formula  space group  system  functional  remark  result
Li3Ga3Te2S4  I222  -  ML-HSE06+D3  -  heat of formation -1.0 eV per atom
BeCN2  I-4m2  -  ML-r2SCAN+rVV10  -  bulk modulus B0 135 GPa
Pb5Zr4TiO15 (PZT 80/20)  Cm  nickel-for-lead substitution  ML-r2SCAN with HSE06 band edges  further charges may be stable  E(+1/0) - E_VBM 0.8 eV
KAlBi  C2/m  -  ML-r2SCAN+rVV10  without LO-TO splitting  highest-frequency Γ mode without LO–TO splitting 334 cm^-1
junction between In0.5625Al0.0625Ga0.375As and ZnSeTe (25% Te), strained to GaAs (110)  -  -  ML-HSE06 + SOC  this method failed a lab check  hole barrier from In0.5625Al0.0625Ga0.375As into ZnSe0.75Te0.25 0.7 eV
BaCrCl4  C2/m  -  ML-r2SCAN+U+rVV10  -  estimated band gap 2.3 eV
interface between Cu3Au(111) and BeO(10−10)  -  -  ML-r2SCAN+rVV10  this method failed a lab check  work of separation (WoS) 0.6 J m⁻²
ScPtSb  F-43m  interstitial copper atom, at the chemical potential limit most favorable to the defect  ML-r2SCAN with HSE06 band edges  further charges may be stable  defect formation energy at mid-gap 1.8 eV
CaNb2O6 (calcium metaniobate)  C2/m  neutral niobium vacancy defect, Nb-rich conditions  ML-r2SCAN meta-GGA  -  E_f 14.4 eV
Nb2S  P4/nmm  (100) surface plane  ML-r2SCAN meta-GGA  -  electron work function 3.8 eV
MgIrGe  P4/nmm  -  ML-r2SCAN meta-GGA  -  shear modulus 57 GPa
a-SrIn (atomic ratio Sr:In = 84:16)  -  -  ML-r2SCAN with HSE06's shift  a learned potential made the glass; this method failed a lab check  estimated optical band gap Eg from the Tauc plot 1.8 eV